compound  symmetry  case  method  result
Hf4Ru5Y(113)  P4/mmm, no. 123  -  ML-r²SCAN  surface formation energy 2.5 J/m2
Hf3PPd2Y  Fmmm, no. 69  Pd–Y exchange defect, charge: 0  ML-r²SCAN  formation energy of a close antisite pair 2.5 eV
Bi2O5Zr  P1, no. 1  -  ML-r2SCAN+rVV10  ΔHf -2.2 eV atom⁻¹
dilithium peroxide  P6_3/mmc, no. 194  -  ML-r²SCAN  mean κ_lat at 300 K with no phonon–isotope scattering (r2SCAN phonon BTE) 7 W/m·K